Estimates for ideal, clean interfaces

lead(001)/Al-terminated Ta2AlC(0001) by ML-estimated r2SCAN+rVV10 (remark: this method has passed no lab check, and failed one on pairs that react) => W_sep 1.51 J/m²
iridium(111) with a B13C2(0001) overlayer by ML-estimated r2SCAN+rVV10 => W_sep 5.67 J/m²
yttrium monoselenide (100) with a CoGa3(001) overlayer by ML-estimated r2SCAN+rVV10 => W_sep 1.75 J/m²
RbLuS2(10-14) with a germanium(110) overlayer by ML-estimated r2SCAN+rVV10 => W_sep 0.62 J/m²
P-3m1 Ta2C(01-11) on Pnma YCuS2(100) by ML-estimated r2SCAN+rVV10 (remark: this method failed a lab check: work of separation) => W_sep 1.51 J/m²
P4/mmm FePt(100) on I4/mcm V5Si3(110) by ML-estimated r2SCAN+rVV10 => W_sep 4.97 J/m²
Pm-3m YMg(110) on P42/mnm RuO2(110) by ML-estimated r2SCAN+rVV10 => W_sep 5.76 J/m²
Pm-3m RuAl(100) on Cmc21 Rb2S3(010) by ML-estimated r2SCAN+rVV10 (remark: this method failed a lab check: work of separation) => W_sep 3.36 J/m²